Estimates, from a fitted model

For each compound: ML-estimated band gap [eV]; ML-estimated heat of formation [eV/atom]; ML-estimated volume per atom [Å³]; ML-estimated Debye temperature [K]; ML-estimated bulk modulus [GPa]
Ga0.4Al1.6O3 7.5, -3.24, 9.1, 837, 220
BiPbSe3 0.43, -0.36, 28, 160, 46.3
Nd$_4$S$_3$O$_4$ 2.6, -3.13, 18.6, 323, 97
CaFeSe0.6Te0.4O 1.6, -1.78, 19.6, 277, 61
Ba0.96Y0.04TiO3 3.2, -3.47, 12.9, 422, 125
Cd0.5S0.5Se0.63Zn0.37 2.0, -0.70, 24, 219, 52
RbLaGeS$_4$ 3.4, -1.53, 27, 210, 24.0
ZnAl$_{1.12}$Ga$_{0.88}$O$_4$ 5.6, -2.69, 9.9, 653, 198
EuIF 3.1, -3.08, 25, 179, 35.0
TmAlCu$_{0.4}$Zn$_{0.6}$O$_{3.5}$ 3.9, -3.10, 11.3, 488, 168
CdAlSbTe 1.8, -0.39, 31, 209, 50
CsHgSbSe$_{2.4}$S$_{0.6}$ 1.8, -0.62, 32, 122, 18.1
Zn$_{2.7}$Cd$_{0.3}$As$_2$ 0.8, -0.25, 20, 255, 64
Pr$_3$NTe$_3$ 1.3, -1.72, 30, 192, 45.2
Cs0.97Rb0.03EuSiS4 1.9, -1.58, 27, 192, 26.6
KNiI$_3$ 1.5, -0.84, 34, 126, 16.0
Sn$_2$SbI$_3$O$_2$ 1.7, -0.91, 29, 147, 22.8
AlAgGeSe$_4$ 2.2, -0.57, 25, 215, 38.1
V$_2$Se$_2$S$_4$Pd 0.65, -0.74, 18.7, 246, 44.6
KTb$_9$(Be$_2$Se$_9$)$_2$ 2.0, -1.78, 24, 225, 54
Cs$_2$In$_3$CuSe$_6$ 1.7, -0.90, 32, 162, 24.7
CaVSiO$_5$ 1.8, -3.05, 11.2, 603, 129
Cu$_2$GeS$_{1.6}$Se$_{1.4}$ [Cc, no. 9] 1.3, -0.33, 19.9, 277, 73
KCdDyS$_2$ 2.4, -1.55, 26, 234, 41.5